Crystal, Space group, Case, Method, Remark, Result
rhombohedral ordered Ga0.8Al0.2Sb, R3m, magnesium substituting for gallium, ML-r2SCAN+rVV10 with HSE06 band edges, further charges may be stable, transition level above valence band (0/-1) 0.01 eV
amorphous Hf2Nb2O9 on 1L MoSe2, -, -, ML-r2SCAN with hybrid band edges, a learned potential made the glass; this method failed a lab check, electron barrier 0.54 eV
monoclinic Mn2In2O7, Pm, -, ML-r2SCAN+rVV10, -, mean electron mass 0.88 electron masses
monoclinic Sn2PdIn2, C2/m, -, ML-DFT (r2SCAN), -, energy of formation -0.17 eV per atom
1L MoTe2 on a VSe2 electrode, -, -, ML-r2SCAN+rVV10, -, unrelaxed work of separation 0.34 J/m²
"largely disordered TiZn deposited on amorphous Al2O3, interfacial oxygen 7 nm⁻²", -, -, ML-DFT (r2SCAN), a learned potential made the glass; this method failed a lab check, effective work function 4.08 eV
"interface of In0.8125Ga0.1875As with In0.875Ga0.125P, strained to AlAs0.875Sb0.125 (001)", -, -, ML-HSE06 with spin–orbit coupling, this method failed a lab check, electron barrier from the first layer into the second 0.45 eV
tetragonal AgMgAsO4, I-4, "neutral missing oxygen atom, in the oxygen-rich limit", ML-DFT (r2SCAN), -, defect formation energy 2.74 eV